Cu2F in P-3m1, No. 164, neutral vacancy on the fluorine sublattice (VF), fluorine-rich environment by ML-r²SCAN -> E_form 2.95 eV
SiSn3Zr5 in P6_3/mcm, No. 193, neutral vacancy on the silicon sublattice (VSi), silicon-rich environment by ML-r²SCAN -> E_form 2.42 eV
CsO3Te in P2_1/c, No. 14, neutral vacancy on the oxygen sublattice (VO), oxygen-rich environment by ML-r²SCAN -> E_form 1.57 eV
Be6Cu2Ga in R-3m, No. 166, neutral vacancy on the beryllium sublattice (VBe), beryllium-rich environment by ML-r2SCAN+rVV10 -> E_form 0.71 eV
Cd5NaNiO23V8 in Cm, No. 8, neutral vacancy on the oxygen sublattice (v_O), oxygen-rich environment by ML-r2SCAN+U -> E_form 3.78 eV
BeN2Ta in P6_3mc, No. 186, neutral vacancy on the nitrogen sublattice (VN), nitrogen-rich environment by ML-r²SCAN -> E_form 3.14 eV
Ag4GeO6Si in P2_13, No. 198, neutral vacancy on the oxygen sublattice (VO), oxygen-rich environment by ML-r²SCAN -> E_form 2.73 eV
tetragonal Ge2Lu2O7, neutral vacancy on the lutetium sublattice (VLu), lutetium-rich environment by ML-r²SCAN -> E_form 15.47 eV
Cs3O14Ru4 in C2, No. 5, neutral vacancy on the oxygen sublattice (VO), oxygen-rich environment by ML-r²SCAN -> E_form 0.16 eV
Mn4Co5Ga in R-3m, neutral Mn vacancy, Mn-rich by ML-r²SCAN -> E_form 2.33 eV
CaInMg in P-62m, No. 189, neutral vacancy on the calcium sublattice (VCa), calcium-rich environment by ML-r²SCAN -> E_form 2.18 eV
MnS5Sr2Zr in Cmc2_1, No. 36, neutral vacancy on the sulfur sublattice (VS), sulfur-rich environment by ML-r2SCAN+rVV10 -> E_form 3.38 eV